Surrogate-model predictions

crystal	symmetry	system	functional	remark	result
bixbyite In2O3	Ia-3	C on In's site next to Zr on In's site	estimated HSE	-	binding energy of the complex (C_In^1+ + Zr_In^1+ + e⁻ → (C_In–Zr_In)^1+, positive = bound) 0.2 eV
WC-type tantalum(III) nitride	-	vacancy-mediated Sr diffusion on the N sublattice	estimated r²SCAN	-	migration barrier 4.6 eV
α-aluminum(III) oxide	-	complex formed by an As substitutional on O and a S substitutional on O	ML-estimated HSE	shallow levels aren't counted	(3+/2+) level relative to the valence band maximum 1.79 eV
wurtzite AlN	P63mc	Fe on Al's site next to Mg on Al's site	estimated HSE	-	binding energy of the complex (Fe_Al^0 + Mg_Al^0 → (Fe_Al–Mg_Al)^0, positive = bound) 0.5 eV
quartz-type germanium(IV) oxide	-	complex formed by a B substitutional on Ge and a Zn substitutional on Ge	ML-estimated HSE	shallow levels aren't counted	(2−/3−) level relative to the valence band maximum 3.75 eV
baddeleyite-type hafnium(IV) oxide	-	complex formed by an As substitutional on O and a F substitutional on O	ML-HSE	-	binding energy of the complex (As_O^3+ + F_O^1+ → (As_O–F_O)^4+, positive = bound) -0.3 eV
germanium (Ge)	-	complex formed by a substitutional In dopant and a substitutional O dopant	estimated HSE	shallow levels aren't counted	(0/1−) level relative to the valence band maximum 0.57 eV
3C-carborundum	-	vacancy-mediated S diffusion on the C sublattice, charge state -1	ML-r²SCAN	-	migration barrier 3.81 eV
rutile tin(IV) oxide	-	complex formed by a Te substitutional on O and interstitial Co	ML-estimated HSE	-	binding energy of the complex (Te_O^0 + Co_i^1+ → (Te_O–Co_i)^1+, positive = bound) 0.26 eV
2H-WSe2	P63/mmc	O on Se's site next to Si on W's site	ML-predicted HSE	-	binding energy of the complex (O_Se^0 + Si_W^0 → (O_Se–Si_W)^0, positive = bound) 0.15 eV
elemental silicon (Si)	-	complex formed by interstitial Fe and interstitial N	ML-HSE	-	binding energy of the complex (Fe_i^1+ + N_i^0 → (Fe_i–N_i)^1+, positive = bound) 1.27 eV
orthorhombic yttrium(III) fluoride	-	Fe_i migration, charge state +2	ML-predicted r²SCAN	-	migration barrier 1.42 eV
monoclinic zirconium(IV) oxide	P2_1/c	complex formed by a Sr substitutional on Zr and an O self-interstitial	ML-estimated HSE	-	binding energy of the complex (neutral pair from neutral constituents, positive = bound) 1.5 eV
rhombohedral lithium metatantalate	-	Si_i migration, charge state 0	ML-r²SCAN	-	migration barrier 0.99 eV
cubic red copper oxide (Cu2O)	Pn-3m	complex formed by a Sr substitutional on Cu and interstitial H	ML-estimated HSE	-	binding energy of the complex (Fermi level at the conduction band minimum, positive = bound) 0.72 eV
La2O3	P-3m1	Pd migration by the interstitial mechanism, hexagonal, charge +2	surrogate r²SCAN	-	migration barrier 1.58 eV